Crystal & Symmetry & System & Theory & Remark & Result \\
\hline
monoclinic As$_4$Te$_4$ & P2$_1$/c, monoclinic & (11-1) surface & ML-r²SCAN+rVV10 & - & specific surface energy 0.22 J/m2 \\
orthorhombic SnMo$_2$P$_4$O$_{17}$ & P2$_1$2$_1$2, orthorhombic & - & ML-r²SCAN+rVV10 & - & effective hole mass 13.2 m0 \\
LiMg2InTe4 & I-42m & (102) surface & ML-RPBE & - & *CO adsorption energy ΔE from RPBE -0.33 eV \\
tetragonal Co$_2$NiO$_4$ & P-4m2, tetragonal & - & ML-r²SCAN+U & - & estimated E$_{gap}$ 1.32 eV \\
In$_{0.25}$Ga$_{0.75}$As$_{0.4375}$P$_{0.5625}$/Al$_{0.875}$Ga$_{0.125}$As$_{0.9375}$P$_{0.0625}$ heterojunction, strained to GaAs (001) & - & - & ML-HSE06+SOC & this method failed a lab check & hole barrier from the first layer into the second layer 0.30 eV \\
trigonal Sc$_{21}$O$_{24}$P$_5$ & P312, trigonal & - & ML-r²SCAN, quasi-harmonic to first order & - & r2SCAN-calculated average linear thermal expansivity at T = 300 K 8.1 ×10⁻⁶ K⁻¹ \\
triclinic Si$_{19}$H$_{24}$Cl$_2$N$_2$O$_9$ & P1, triclinic & - & ML-r²SCAN+rVV10 & - & effective hole mass 5.9 m0 \\
HfSiO$_4$(101) [I4$_1$/amd]/NaMgAs(001) [P4/nmm] heterojunction & - & - & ML-r²SCAN+rVV10 with HSE06 band edges & - & hole barrier from the film into the substrate -3.40 eV \\
β-Al$_{0.25}$In$_{0.5}$Ga$_{1.25}$O$_3$/β-(In$_x$Ga$_{1-x}$)$_2$O$_3$ (x = 0.125) heterojunction, strained to β-Al$_{0.5}$In$_{0.25}$Ga$_{1.25}$O$_3$ (010) & - & - & an ML model of a dielectric-dependent hybrid+SOC & this method failed a lab check & electron barrier from the first layer into the second layer 0.06 eV \\
rhombohedral MgSn$_4$(PO$_4$)$_6$ & R-3, rhombohedral & (10-14) surface, from the bulk band edges & ML-r2SCAN meta-GGA & - & ionization potential 8.21 eV \\
TaC(100) [Fm-3m] on La$_2$O$_3$(0001) [P-3m1] & - & - & ML-r²SCAN+rVV10 & this method failed a lab check & interfacial work of separation 1.33 J/m2 \\
monoclinic Si$_{28}$Ge$_{10}$PtC$_7$ & P2$_1$/m, monoclinic & - & ML-r2SCAN meta-GGA & - & ΔE$_f$ 0.01 eV atom⁻¹ \\